Estimated by a model fitted to DFT

With ML-predicted HSE06, we obtain for a complex of Mg occupying one Hf site and Cd on the Hf sublattice at nearest-neighbour separation in baddeleyite-type HfO2 a pair binding energy (Cd_Hf(-2) + Mg_Hf(-2) → Cd_Hf–Mg_Hf(-4)) of -0.69 eV.